Crystal  Space group  System  Functional  CBM depth below vacuum [eV]
RbInUS3 (rubidium indium uranium sulfide)  #63  (010) facet, from the bulk band edges  ML-r2SCAN  1.81